Estimates for ideal, clean interfaces

## R-3c LaCuO3(11-20) on P63/mmc Nb2GaC(0001)
ML-estimated r²SCAN+rVV10 results
interfacial work of separation: 6.19 J/m2

## V3B2(201) on top of ScAs(100)
ML-estimated r²SCAN+rVV10 results
interfacial work of separation: 2.33 J/m2

## Fm-3m Pd(110) on F-43m InP(110)
ML-estimated r²SCAN+rVV10 results
remark: this method failed a lab check: work of separation
interfacial work of separation: 3 J/m2

## Cmcm TiSi2(010) on Cmcm CaAg(111)
ML-estimated r²SCAN+rVV10 results
interfacial work of separation: 1.88 J/m2